Estimates for ideal, clean interfaces

Calculations on a film of Sb (0001) on Al-ended AlB2 (0001) with ML-estimated r2SCAN+rVV10 (remark: this method has passed no lab check, and failed one on pairs that react) yield a work of separation of 0.58 J/m².
Calculations on Pm-3m PrHg(111) on R-3m B6O(0001) with ML-estimated r2SCAN+rVV10 (remark: this method failed a lab check: work of separation) yield a work of separation of 3.27 J/m².
With ML-estimated r2SCAN+rVV10, we obtain for cubic SrS (100)/cubic CsCl (110) a work of separation of 0.28 J/m².
With ML-estimated r2SCAN+rVV10, we obtain for Fm-3m Li3Sb(100) on P4/nmm LaOF(001) a work of separation of 1.07 J/m².
Calculations on orthorhombic Co2Si (100)/cubic Pd (111) with ML-estimated r2SCAN+rVV10 yield a work of separation of 4.21 J/m².
With ML-estimated r2SCAN+rVV10, we obtain for a film of Cr (110) on IrSi (011) (remark: this method has passed no lab check, and failed one on pairs that react) a work of separation of 3.61 J/m².
With ML-estimated r2SCAN+rVV10, we obtain for cubic Nb (110)/cubic Ni (111) a work of separation of 4.81 J/m².
With ML-estimated r2SCAN+rVV10, we obtain for cubic Au (110)/cubic Li2S (110) (remark: this method failed a lab check: work of separation) a work of separation of 1.06 J/m².
Calculations on Fm-3m PrH2(111) on Im-3m Fe(111) with ML-estimated r2SCAN+rVV10 yield a work of separation of 3.11 J/m².
With ML-estimated r2SCAN+rVV10, we obtain for Pm-3m NdZn(110) on Fd-3m LuIr2(110) a work of separation of 3.74 J/m².
Calculations on orthorhombic BaB2Se6 (001)/SiO2 (100) (P4_12_12) with ML-estimated r2SCAN+rVV10 yield a work of separation of 0.97 J/m².
With ML-estimated r2SCAN+rVV10, we obtain for I4/mmm K2MgH4(001) on P63/mmc MoSe2(0001) a work of separation of 0.29 J/m².
Calculations on Pmmn RuB2(110) on Aem2 Bi2TeO5(100) with ML-estimated r2SCAN+rVV10 (remark: this method failed a lab check: work of separation) yield a work of separation of 1.35 J/m².
With ML-estimated r2SCAN+rVV10, we obtain for a film of Rh (111) on Sr-ended SrVO3 (001) (remark: this method has passed no lab check, and failed one on pairs that react) a work of separation of 1.31 J/m².
Calculations on orthorhombic In4Se3 (100)/tetragonal Rb2HgO2 (101) with ML-estimated r2SCAN+rVV10 yield a work of separation of 0.74 J/m².
Calculations on orthorhombic TiSi (110)/tetragonal HfO2 (100) with ML-estimated r2SCAN+rVV10 (remark: this method failed a lab check: work of separation) yield a work of separation of 1.65 J/m².
Calculations on hexagonal Zr5Ge3 (10-10)/hexagonal Sc5Si3 (10-10) with ML-estimated r2SCAN+rVV10 yield a work of separation of 4.18 J/m².
Calculations on orthorhombic NbB (010)/cubic TiC (100) with ML-estimated r2SCAN+rVV10 yield a work of separation of 3.76 J/m².
Calculations on tetragonal YB4 (001)/hexagonal TiSe (10-10) with ML-estimated r2SCAN+rVV10 yield a work of separation of 1.79 J/m².
Calculations on cubic YPd3 (110)/cubic SrTl (110) with ML-estimated r2SCAN+rVV10 yield a work of separation of 2.83 J/m².
With ML-estimated r2SCAN+rVV10, we obtain for hexagonal YbSi2 (11-20)/cubic InP (111)B (remark: this method failed a lab check: work of separation) a work of separation of 1.42 J/m².
Calculations on tetragonal YSi2 (101)/orthorhombic CoGe2 (111) with ML-estimated r2SCAN+rVV10 yield a work of separation of 2.17 J/m².
With ML-estimated r2SCAN+rVV10, we obtain for tetragonal CoPt (100)/orthorhombic Ba2ZnBi2 (011) (remark: this method failed a lab check: work of separation) a work of separation of 2.3 J/m².
Calculations on cubic GdSb (100)/tetragonal TaP (103) with ML-estimated r2SCAN+rVV10 yield a work of separation of 1.59 J/m².
Calculations on P-3m1 CaMg2Bi2(0001) on Cmc21 Si2N2O(110) with ML-estimated r2SCAN+rVV10 yield a work of separation of 1.43 J/m².
With ML-estimated r2SCAN+rVV10, we obtain for cubic Mo3Si (100)/cubic V3Si (100) a work of separation of 5.26 J/m².
Calculations on orthorhombic CaSO4 (001)/rhombohedral Cs2O (0001) with ML-estimated r2SCAN+rVV10 yield a work of separation of 0.31 J/m².
Calculations on P63/mmc Cd(0001) on Pnnm In4Te3(010) with ML-estimated r2SCAN+rVV10 (remark: this method failed a lab check: work of separation) yield a work of separation of 0.3 J/m².
With ML-estimated r2SCAN+rVV10, we obtain for R-3m PtCoO2(0001) on Fm-3m Cu(100) a work of separation of 5.11 J/m².
With ML-estimated r2SCAN+rVV10, we obtain for Fm-3m Cu(111) on Fm-3m ScSb(100) a work of separation of 1.92 J/m².
With ML-estimated r2SCAN+rVV10, we obtain for cubic Nb3Pt (111)/orthorhombic Cu2SnTe3 (101) a work of separation of 3.08 J/m².
With ML-estimated r2SCAN+rVV10, we obtain for cubic NbO (100)/tetragonal TiAl3 (001) a work of separation of 3.7 J/m².